Compound & Theory & Remark & Electron barrier height [eV] \\
\hline
gold(110) contact on CaCd$_{2}$P$_{2}$(0001) & ML-r2SCAN+rVV10 with HSE06 band edges & this method failed a lab check & 1.0 \\
dicobalt silicide (001) contact on indium disilicate (010) & ML-r2SCAN+rVV10 with HSE06 band edges & this method failed a lab check & 1.0 \\
cubic tantalum nitride (100) contact on AlGaN$_{2}$(100) [wurtzite (11-20)] & ML-r2SCAN+rVV10 with HSE06 band edges & this method failed a lab check & 1.7 \\
copper(100) contact on beryllium sulfide (110), lattice match 2 & ML-r2SCAN+rVV10 with HSE06 band edges & this method failed a lab check & 1.5 \\